Rough figures, taken from calculations and perturbed at random

{"formula": "TiO2", "sg": "I41/amd", "case": "interstitial Ga diffusion, anatase, charge +3", "xc": "approximate r2SCAN", "migration barrier (in all three dimensions) [eV]": 1.07}
{"formula": "diamond-cubic Ge", "sg": "Fd-3m", "case": "nearest-neighbour configuration of substitutional Sb on the Ge site and one In atom in place of a host Ge atom", "xc": "approximate HSE06", "binding energy (positive if they attract) (In_Ge(-1) + Sb_Ge(+1) → In_Ge–Sb_Ge(0)) [eV]": 0.64}
{"formula": "CuAu-I ordered InGaAs2", "sg": "P-4m2", "case": "interstitial H next to interstitial H, an ordered alloy", "xc": "approximate HSE06", "binding energy, neutral complex from neutral partners [eV]": 1.22}
{"formula": "c-BN", "case": "Mg at a B site", "xc": "approximate HSE06", "thermodynamic charge transition level (+1/0) from the valence band [eV]": -0.08}